orthorhombic ScNi₂Si₂ (Pbcm, orthorhombic) was studied in ML-HSE06, where its predicted band gap equals 0.00 eV.

KFeTiO4 (Immm) was studied in ML-GW (G₀W₀@r2SCAN), where its predicted band gap equals 3.16 eV.